Calculated results with some random noise added

crystalline InGaZnO4, with Ga and Zn ordered in rows, aluminum on the gallium site paired with substitutional aluminum on the zinc sublattice
functional: approximate HSE06
binding energy (positive if they attract) (between neutral defects): 0.35 eV

wurtzite AlN in P63mc, substitutional Be on the Al site as a nearest neighbour of one Si atom in place of a host Al atom
functional: approximate HSE06
Fermi-level-dependent binding energy at mid-gap: 0.63 eV

polar orthorhombic HfO2, interstitial H paired with the Y_Hf substitutional defect at nearest-neighbour distance
functional: approximate HSE06
defect-pair binding energy for Y_Hf(0) + H_i(+1) → Y_Hf–H_i(+1): 0.33 eV

Hf0.5Zr0.5O2 in hafnia's polar orthorhombic form, with Hf and Zr in alternate (001) planes, one Al atom in place of a host Hf atom and a single Si atom replacing Hf side by side
functional: approximate HSE06
remark: the host may rearrange around Al_Hf–Si_Hf(+1)
pair binding energy (Al_Hf(0) + Si_Hf(+1) → Al_Hf–Si_Hf(+1)): 0.64 eV